Values estimated by a neural network for possibly hypothetical materials (not calculations):

ML-r2SCAN+U and HSE06 run on bismuth copper cobalt oxide Bi₂CuCoO₆ in P2₁/c finished: total (electronic + ionic) dielectric constant = 39.2
ML-r²SCAN run on Cu₂Na₄KSbAs₂ in Pm finished: total (electronic + ionic) dielectric constant = 13.2
ML-r2SCAN and HSE06 run on SrCuAs2O7 in Pmm2 finished: total (electronic + ionic) dielectric constant = 8.4
ML-r2SCAN+U and HSE06 run on V₃Nb₅Mg₆CaO₂₄ in R3m finished: total (electronic + ionic) dielectric constant = 28.0
ML-r²SCAN run on Nb₃Ta₃Na₃K₅P₂O₂₄ in P1 finished: total (electronic + ionic) dielectric constant = 33.8
ML-r2SCAN+U and HSE06 run on scandium titanium oxide Sc₂TiO₅ in Cmcm finished: total (electronic + ionic) dielectric constant = 19.1
ML-r2SCANh run on NaLi7Mg12Ge8 in R3m finished: total (electronic + ionic) dielectric constant = 24.2
ML-r2SCAN and HSE06 run on yttrium indate in Pnma finished: total (electronic + ionic) dielectric constant = 26.7